Estimates, from a fitted model

For each compound: ML-estimated forbidden gap [eV]; ML-estimated melting temperature T_m [kelvin]; ML-estimated total thermal conductivity [W/(m K)]
KCu₀.₉₅Ag₀.₀₅SnSe₃: 1.23 898 0.64
Ga₃In₀.₈Al₀.₂P₄: 2.25 1439 13.5
Fe₂Bi₃TeH₂O₁₁: 2.17 1106 1.48
K₃In₃Ge₇Se₂₀: 2.20 914 0.68
SrCeCuS₃: 1.89 1589 1.22
Ni₂Mo(I₂O₇)₂: 2.93 877 1.47
AgBi₀.₁Sb₀.₉S₂: 1.63 805 0.326
Li₀.₅Zn₀.₂Ga₀.₈Ge₁.₅N₃: 3.43 1688 13.9